Estimated by a model fitted to DFT

* Ni(111) on Ti-ended Ti2GaC(0001) (211 MAX structure): ML-predicted r2SCAN+rVV10 (remark: this method has passed no lab check, and failed one on pairs that react) work of separation (WoS) 5.4 J m-2
* hexagonal Ti₂AlN(0001)/orthorhombic CoB(110): ML-predicted r2SCAN+rVV10 work of interfacial separation 5.3 J m-2
* Im-3m Nb(110) on R-3c RhF3(01-12): ML-predicted r2SCAN+rVV10 (remark: this method failed a lab check: work of separation) work of interfacial separation 3.4 J m-2
* cubic Ni(111)/cubic Pd₁₆S₇(110): ML-predicted r2SCAN+rVV10 work of interfacial separation 3.1 J m-2
* orthorhombic CuTe(001)/trigonal SrSb₂O₆(101̄1): ML-predicted r2SCAN+rVV10 (remark: this method failed a lab check: work of separation) work of interfacial separation 0.3 J m-2
* cubic InTe(111)/cubic ScRh₃(100): ML-predicted r2SCAN+rVV10 work of interfacial separation 2.7 J m-2
* hexagonal Hf₂S(0001)/cubic ZnAl₂S₄(111): ML-predicted r2SCAN+rVV10 (remark: this method failed a lab check: work of separation) work of interfacial separation 2.7 J m-2
* orthorhombic CaAg(001)/GaSe(0001) [P6̄m2]: ML-predicted r2SCAN+rVV10 (remark: this method failed a lab check: work of separation) work of interfacial separation 0.7 J m-2